Properties predicted by machine learning for real and hypothetical materials

We ran ML-r2SCAN+rVV10 on P6/mmm VB2(10-11) on R3m MoS2(0001) and found that its interface dipole is -0.02 eV.

We ran ML-r2SCAN+rVV10 on the monoclinic Sb2AsS2 (20-1)/cubic SrTiO3 (110) interface and found that its interface dipole is 0.09 eV.

We ran ML-r2SCAN+rVV10 on the cubic TiTc (110)/rhombohedral GaBO3 (10-14) interface and found that its interface dipole is -0.24 eV.

When F-43m NdPdBi(110) on C2/m As2Te3(001) is calculated with ML-r2SCAN+rVV10, the interface dipole is -0.77 eV.

We ran ML-r2SCAN+rVV10 on Cmcm NbB(001) on P42/mnm MgH2(100) and found that its interface dipole is -0.48 eV.

We ran ML-r2SCAN+rVV10 on the tetragonal In (110)/orthorhombic GeS (001) interface and found that its interface dipole is -0.29 eV.

We ran ML-r2SCAN+rVV10 on the cubic LuPd (110)/orthorhombic BaSiN2 (010) interface, fit 2 and found that its interface dipole is 3.04 eV.

When the cubic Au (100)/monoclinic V2O5 (001) interface, fit 2 is calculated with ML-r2SCAN+rVV10, the interface dipole is -2.16 eV.